Surrogate-model predictions for real and hypothetical materials (not simulated directly):

Crystal & Space group & Method & Estimated smallest valence-to-conduction band separation at the same k-point [eV] \\
\hline
Ba(O$_{2}$)$_{2}$ & C2/c & ML-GW (G₀W₀@HSE06) & 2.58 \\
CdAl$_{2}$Se$_{4}$ & Fd-3m & ML-r²SCAN & 2.08 \\